Formula, Symmetry, Functional, Result
Ag6ZnP, P4/mmm, ML-r²SCAN, fraction of daylight transmitted by a 10-nm-thick film 30 %
Zn6AlMg, Cmcm, ML-r²SCAN, longitudinal wave speed c_L 4.3 km/s
OsTcHf2, Fm-3m, ML-r²SCAN, product of resistivity and mean free path 9 ×10⁻¹⁶ Ω m²
Rb2CaPbBr6, P4/mmm, ML-r2SCAN+rVV10 shifted to the HSE06 gap, reciprocal dispersive power 11